GdS4Sb [C2/m], Sb_Gd + Gd_Sb antisite pair, charge: 0 by ML-r2SCAN+rVV10 → E_f (close antisite pair) 0.57 eV
AsOSbSr4 [I4mm] by ML-hybrid DFT (HSE06) → ε_inf 6.72
GeHoZn2 (2 0 1) surface [Pnma] by ML-DFT (r2SCAN) → workfunction 3.95 eV
Al0.25Ga0.75Sb/In0.6875Al0.3125As on InP(001) by ML-HSE06 + SOC (remark: this method failed a lab check) → conduction band lineup (In0.6875Al0.3125As measured from Al0.25Ga0.75Sb) -0.68 eV
Ac3CaGaS7 [P6_3] by ML-hybrid DFT (HSE06) → ε_inf 5.47
Rb2HgPdF6 [Fm-3m] by ML-r2SCAN, quasi-harmonic to first order → average linear CTE at 300 K (r2SCAN) 13.7 10⁻⁶/K
HfNPdTi2 (1 1 0) surface [P4/mmm] by ML-DFT (r2SCAN) → surface formation energy 2.30 J m-2
B1 LiF (100) covered by MgCu2-type HfMo2 (100) by ML-r2SCAN+rVV10 with HSE06 band edges (remark: this method failed a lab check) → n-type SBH 4.54 eV
N2ZnZr [P3m1], Ga atom occupying a Zn lattice site by ML-hybrid DFT (HSE06) (remark: further charges may be stable) → acceptor ionization energy (0/-) 2.87 eV
In0.12Ge0.15Si0.05Se0.68 glass by ML-r2SCAN+rVV10 (remark: a learned potential made the glass) → energy of formation -0.30 eV per atom
Sc3GeN [P4/mbm], neutral N vacancy, N-rich by ML-DFT-PBEsol → formation energy E_f 4.46 eV
O8Sb2SrTi [C2/m] by ML-DFT (r2SCAN) → CBM effective mass 0.93 m_0
YCl3·6H2O [P2/c], Y_H + H_Y antisite pair, charge: 0 by ML-DFT (r2SCAN) → E_f (close antisite pair) 3.91 eV
ScRh contact on InP (001) by ML-DFT (r2SCAN) → interfacial energy γ 0.15 J m-2
BaF4LiRb [Cmcm], T/K = 300 by ML-DFT (r2SCAN) → lattice thermal conductivity without isotope scattering 1.80 W/mK
NbIr3 contact on O-terminated diamond (111) by ML-DFT (r2SCAN) → interfacial energy γ -1.84 J m-2